To the reader: each result here is what a machine-learned model estimates the named functional would give, not a calculation or measurement. Some random noise has been added.

The binding energy (neutral pair relative to its separate neutral parts, positive if bound) that ML-HSE06 assigns to the Se-on-N substitution with the Sb_B substitutional defect as its nearest neighbour in BN (P63/mmc) is 2.3 eV.
For TiN(001) on PtSi(011) (MnP structure) with S at a coverage of 1/2 ML between them (remark: not checked against measurements), the relaxed film-substrate work of separation expected from ML-r2SCAN is 1.0 J/m².
The short answer is that the ML-r2SCAN relaxed work of adhesion for La(001) deposited over an amount of C equivalent to 1.67 ML on wurtzite-type GaN(11-20) (remark: not checked against measurements) is about 1.0 J/m².
The table lists the ML-HSE06 binding energy of the added interstitial for one Ni atom in an interstitial position trapped by a dopant-vacancy complex of composition Sn3V in Ge (remark: all defects neutral) as about 2.44 eV.
For the nearest-neighbour configuration of an adsorbed Cl atom and the Sc adatom in monolayer MoS2, the ML-HSE06 binding energy (drop in energy from two distant neutral defects to one neutral pair) is about 4.6 eV.
For a system consisting of an extra Nb atom between lattice sites as a nearest neighbour of an interstitial Nb atom in orthorhombic Si2N2O, the ML-HSE06 pair binding strength (energy by which the neutral pair lies below its separate neutral constituents) is 2.13 eV.
The table lists the ML-HSE06 binding energy of the added interstitial for vanadium at an interstitial site added to a vacancy whose nearest neighbours include two Ge in Si (remark: all defects neutral) as 3.0 eV.
Q: What is the ML-HSE06 cumulative binding energy for a vacant site bordered by two Te and two C in substitutional positions in Ge (remark: all defects neutral)? A: about 5.4 eV.
For an extra O atom between lattice sites bound to the Be3V complex in germanium, we find the ML-HSE06 attachment energy (one extra neutral interstitial joining a neutral cluster, positive if bound) to be 3.4 eV.
